Crystal	Symmetry	Case	Functional	Remark	Result
single-layer GaTe supported on AuIn$_2$(111)	-	-	ML-r²SCAN+rVV10 with HSE06 band edges	this method failed a lab check	electron barrier 0.6 eV
CaAs$_2$O$_6$	P-31m, #162	Ho$_\text{Ca}$	ML-HSE06	further charges may be stable; 4f levels left out	transition level above valence band (+1/0) 5.3 eV